Crystal & Symmetry & Method & Interband contribution to ε$_2$ at 2 eV \\
\hline
CaRhSb & #194 & ML-r²SCAN+rVV10 & 10.7 \\
La$_2$ZnGe$_2$Sb$_2$Pt$_3$ & #115 & ML-r²SCAN & 17.9 \\
Ca2Zr6InFe6Pt34 & P-3m1 & ML-r²SCAN & 31.3 \\
Fe$_5$IrRh$_2$ & #139 & ML-r²SCAN & 23.1 \\
YGaBi2 & P4/mmm & ML-r²SCAN+rVV10 & 21.1 \\
La$_6$Sb$_3$P$_2$Te & #12 & ML-r²SCAN+rVV10 & 7.9 \\
Sc$_2$TaIr$_5$B$_2$ & #127 & ML-r²SCAN & 18.1 \\
Ga$_3$IrN & #63 & ML-r²SCAN & 11.8 \\
CaIrAl$_2$ & #63 & ML-r²SCAN & 10.1 \\
TaFe$_{12}$B$_6$ & #166 & ML-r²SCAN & 22.6 \\
Y2Rh3ZnGe4 & P-4m2 & ML-r²SCAN & 10.0 \\
TaFe$_2$O$_6$ & #136 & ML-r²SCAN & 3.37 \\
Y2HfCu2 & P4/mbm & ML-r²SCAN & 13.6 \\
Ca2LaS3 & P-3m1 & ML-r²SCAN+rVV10 & 0.96 \\
NiRuGe$_4$ & #140 & ML-r²SCAN & 22.2 \\
La5Ru5Ga2 & P-6 & ML-r²SCAN & 26.7 \\